Fe6GaGe (P63/mmc) was studied in ML-r2SCAN meta-GGA, where its plasma frequency ω_p equals 4.54 eV.
Ta6Cr5Ru (Immm) was studied in ML-r2SCAN meta-GGA, where its plasma frequency ω_p equals 5.13 eV.